None of the values below was calculated or measured; each is a machine-learned estimate of what the named method would yield. Some random noise has been added.

The estimated HSE06 data give the binding energy (positive if they attract) (between neutral defects) for Au_i–Co_Si in zinc-blende Si0.5Ge0.5 (F-43m, alloy in an ordered configuration) as 2.3 eV.
Here the pairing energy (positive means attraction) for neutral pair from neutral constituents for a complex of interstitial Na and interstitial Mo in silicon-I is given by estimated HSE06 as about 1.0 eV.
Next is an O–Zn defect pair (O(Si)–Zn(Si)) in zinc blende SiGe (F-43m, no. 216, ordered arrangement of the alloy atoms), where estimated HSE06 puts the pairing energy (> 0 is attractive) for neutral defects at 1.3 eV.
Here the binding energy (positive if they attract) (between neutral defects) for Ca on Ge's site next to Sn on Ge's site in zinc-blende SiGe (F-43m, an ordered alloy) is given by estimated HSE06 as 0.1 eV.
For the binding energy (neutral pair from neutral constituents, energy released on pairing) for the iron-hydrogen pair (Fe_{Si}–H_{Ge}) in zinc-blende Si₀.₅Ge₀.₅ (compositionally ordered alloy), the estimated HSE06 value is 2.3 eV.
The short answer is that the estimated HSE06 complex binding energy (energy cost of separating the pair) for neutral pair from neutral constituents for the Ca-Y pair (CaSi–YGe) in zinc-blende SiGe (alloy in an ordered configuration) is 2.2 eV.
When Ba on Ge's site next to La on Ge's site in zinc-blende SiGe (F-43m, an ordered alloy) is treated with estimated HSE06, the complex binding energy for neutral defects (energy released on pairing) is 1.15 eV.
Note on Se at a substitutional site paired with Cr at a substitutional site (Se$_\text{Si}$–Cr$_\text{Si}$) in silicon: E$_{bind}$ for neutral defects (energy released on pairing) with estimated HSE06 is about 2.4 eV.
In the estimated HSE06 description of interstitial Cu next to interstitial Hf in diamond cubic Si (Fd-3m), the binding energy (positive if they attract) (between neutral defects) is 1.0 eV.
Question: For Co on Si's site next to Cr on Ge's site in zinc-blende SiGe (F-43m, an ordered alloy), what is the E<sub>b</sub> (energy cost of separating the pair) for neutral defects in estimated HSE06? Answer: about 1.15 eV.
Estimated HSE06 predicts the binding energy of the complex (neutral defects, energy released on pairing) for La on Ge's site next to interstitial Al in zinc-blende SiGe (F-43m, an ordered alloy) to be 2.8 eV.
Note that the estimated HSE06 association energy (> 0 is attractive) for neutral defects for Sc on Ge's site next to interstitial N in zinc-blende SiGe (F-43m, an ordered alloy) is 2.54 eV.
We consider a Sn–Na defect pair (Sn_Ge–Na_Ge) in zinc blende SiGe (#216, an ordered alloy), for which the estimated HSE06 binding energy E_b (> 0 is attractive) for neutral defects is 0.2 eV.
The estimated HSE06 number for the Eb (neutral pair from neutral constituents, positive if bound) of the Li_Ge–Pdᵢ complex in zincblende SiGe (an ordered alloy) is 3.4 eV.
Here the binding energy (positive if they attract) (between neutral defects) for a vacancy–Be defect pair (VSi–BeSi) in zincblende SiGe (F-43m, an ordered alloy) is given by estimated HSE06 as about 0.8 eV.
For the complex formed when the copper interstitial joins a complex of one vacancy and one Sn on adjoining lattice sites in diamond cubic silicon, estimated HSE06 gives the interstitial trapping energy (energy before capture minus energy after, neutral charge states throughout) as about 3.0 eV.
For diamond-cubic Ge (Fd-3m) containing tungsten at an interstitial site attached to a vacant site bordered by two B in substitutional positions (remark: all defects neutral), the estimated HSE06 interstitial trapping energy is about 4.8 eV.
